Rough figures, taken from calculations and perturbed at random

Calculations on a substitutional Nb impurity at the Hf site complexed with a substitutional La impurity at the Hf site (Nb_Hf–La_Hf) in baddeleyite-type HfO2 with approximate DFT-HSE06 yield a binding energy (positive if they attract) (La_Hf(-1) + Nb_Hf(+1) → La_Hf–Nb_Hf(0)) of -0.04 eV.